compound & symmetry & theory & remark & result \\
\hline
W(110) on ZrO2(001) (tetragonal zirconia structure) & - & ML-r²SCAN+rVV10 with HSE06 band edges & - & electron barrier 1.37 eV \\
P-3m1 SnSe2(0001) on Fm-3m Pd(111) & - & ML-r²SCAN+rVV10 & this method failed a lab check & work of separation 1.85 J/m² \\
Gd2O2Te & P-3m1 & ML-DFT-r2SCAN & - & mean linear thermal expansion at 300 K 10.1 ppm/K \\
MgNi$_6$O$_{17}$Sc$_6$Sr & Pnma & ML-DFT-r2SCAN & - & energy of formation -2.72 eV/atom \\